CdMn₃Te₄ (space group P-43m), bromine replacing tellurium by ML-HSE (remark: further charges may be stable) → acceptor ionization energy (1-/0) 2.06 eV
Y₂Pd₁₂As₇ (space group P-6) by ML-r²SCAN → formation energy from the elements -0.65 eV/atom
I41md TaP(001) on Fm-3m HfO2(111) by ML-r²SCAN+rVV10 with HSE06 band edges (remark: this method failed a lab check) → n-SBH 1.44 eV
amorphous Ge8Se73Te19 by ML-r²SCAN+rVV10 (remark: a learned potential made the glass) → density (d) 4.57 g cm⁻³